Machine-learning estimates for real and hypothetical materials.

formula & symmetry & functional & result \\
\hline
La10Mn3Fe12Ge15 & Pm & ML-r2SCAN, quasi-harmonic to first order & direction-averaged linear expansion coefficient α$_{L}$(300 K) computed with the r2SCAN functional 12.1 ppm/K \\
Ba4Ca2P2Pd16Au8N & P3m1 & ML-r2SCAN, quasi-harmonic to first order & direction-averaged linear expansion coefficient α$_{L}$(300 K) computed with the r2SCAN functional 13.8 ppm/K \\
CoCu$_{2}$Si & Fm-3m & ML-r²SCAN & mean linear CTE at 300 K 14.5 ppm/K \\
VCo$_{3}$Se$_{4}$ & R3m & ML-r2SCAN+rVV10 & mean linear CTE at 300 K 10.6 ppm/K \\
HfB2Pb2S7 & Cm & ML-r2SCAN+rVV10 & mean linear CTE at 300 K 12.3 ppm/K \\
Ta$_{3}$Ti$_{4}$N$_{8}$ & P4$_{3}$32 & ML-r2SCAN, quasi-harmonic to first order & direction-averaged linear expansion coefficient α$_{L}$(300 K) computed with the r2SCAN functional 6.5 ppm/K \\
SnAl$_{2}$BaSe$_{6}$ & P1 & ML-r2SCAN, quasi-harmonic to first order & direction-averaged linear expansion coefficient α$_{L}$(300 K) computed with the r2SCAN functional 14.2 ppm/K \\
ScBO$_{3}$ (scandium borate) & Cmcm & ML-r²SCAN & mean linear CTE at 300 K 6.1 ppm/K \\
TbB$_{3}$O$_{6}$ (terbium metaborate) & Ibam & ML-r2SCAN, quasi-harmonic to first order & direction-averaged linear expansion coefficient α$_{L}$(300 K) computed with the r2SCAN functional 4.1 ppm/K \\
Ga$_{2}$RhY$_{5}$ & Pbam & ML-r2SCAN, quasi-harmonic to first order & direction-averaged linear expansion coefficient α$_{L}$(300 K) computed with the r2SCAN functional 11.2 ppm/K \\
Nb$_{3}$CoB$_{7}$Ir$_{3}$ & Cmcm & ML-r²SCAN & mean linear CTE at 300 K 6.3 ppm/K \\
ordered Hf$_{0.5}$Ti$_{0.5}$O$_{2}$ & I4$_{1}$/amd & ML-r2SCAN, quasi-harmonic to first order & direction-averaged linear expansion coefficient α$_{L}$(300 K) computed with the r2SCAN functional 2.5 ppm/K \\
MnTi & Fd-3m & ML-r²SCAN & mean linear CTE at 300 K 10.7 ppm/K \\
ordered Mg$_{0.5}$Hg$_{0.5}$S & P3m1 & ML-r²SCAN & mean linear CTE at 300 K 4.4 ppm/K \\
Al$_{20}$Gd$_{12}$O$_{47}$S & P1 & ML-r2SCAN, quasi-harmonic to first order & direction-averaged linear expansion coefficient α$_{L}$(300 K) computed with the r2SCAN functional 6.6 ppm/K \\
Ni$_{4}$CrTiRbSb$_{4}$ & P6/mmm & ML-r2SCAN, quasi-harmonic to first order & direction-averaged linear expansion coefficient α$_{L}$(300 K) computed with the r2SCAN functional 15.9 ppm/K \\
BiTiHfSb$_{3}$ & P2$_{1}$ & ML-r2SCAN, quasi-harmonic to first order & direction-averaged linear expansion coefficient α$_{L}$(300 K) computed with the r2SCAN functional 11.6 ppm/K \\
HfVFe9C4 & Cmmm & ML-r2SCAN, quasi-harmonic to first order & direction-averaged linear expansion coefficient α$_{L}$(300 K) computed with the r2SCAN functional 7.9 ppm/K \\
Sn$_{2}$As$_{6}$Pb$_{4}$O$_{27}$ & P2/m & ML-r²SCAN & mean linear CTE at 300 K 4.4 ppm/K \\
NaGaO2 & I-42d & ML-r2SCAN, quasi-harmonic to first order & direction-averaged linear expansion coefficient α$_{L}$(300 K) computed with the r2SCAN functional 9.4 ppm/K \\
Sc3Zn2Si3Ru4 & P4/mmm & ML-r2SCAN, quasi-harmonic to first order & direction-averaged linear expansion coefficient α$_{L}$(300 K) computed with the r2SCAN functional 8.8 ppm/K \\
Co$_{6}$TiGe$_{5}$ & P6$_{3}$/mcm & ML-r²SCAN & mean linear CTE at 300 K 11.9 ppm/K \\
Pd$_{3}$Rh$_{2}$ & Cmcm & ML-r²SCAN & mean linear CTE at 300 K 11.4 ppm/K \\
Y$_{2}$ZnS$_{4}$ thiospinel & - & ML-r2SCAN, quasi-harmonic to first order & direction-averaged linear expansion coefficient α$_{L}$(300 K) computed with the r2SCAN functional 8.7 ppm/K \\